crystal; space group; case; theory; remark; result
interface of Ga₀.₃₁₂₅In₀.₆₈₇₅As with Ga₀.₀₆₂₅In₀.₉₃₇₅As on a (001) GaAs₀.₃₁₂₅Sb₀.₆₈₇₅ substrate; -; -; ML-HSE06 with spin–orbit coupling; this method failed a lab check; valence band offset of In₀.₆₈₇₅Ga₀.₃₁₂₅As with respect to In₀.₉₃₇₅Ga₀.₀₆₂₅As -0.05 eV
a-SiO₂/a-HfO₂ (oxide layer: 75% P + 25% In); -; -; ML-r²SCAN; "a learned potential made the glass; this method failed a lab check; the HfO2 is largely crystalline"; ΔVt -0.386 V
GeS2; P21/c; Se on Ge's site; ML-DD-RSH-CAM; further charges may be stable; (+/0) donor level above the valence band 1.63 eV
CuMgVO₄; Cmcm; F dopant on an O site (F_O); ML-DD-RSH-CAM; further charges may be stable; acceptor ionization energy (0/−) 2.71 eV
glassy Hf-N (35 at.% N, balance Hf, density 1.759 g/cm³); -; -; ML-r2SCAN+rVV10; a learned potential made the glass; elastic modulus 145 GPa
Sn₇SbO₁₆; Immm; (112) surface; ML-r²SCAN; -; E_vac − EF 5.58 eV
glassy Si-Li-P-O (cation ratio Si:Li:P = 90:6:4); -; -; ML-r2SCAN+rVV10; a learned potential made the glass; energy of formation ΔEf -2.93 eV atom⁻¹
Bi₆MnTe₁₀; R3̄m; -; ML-r²SCAN; without LO-TO splitting; ω_max(Γ) 153 cm⁻¹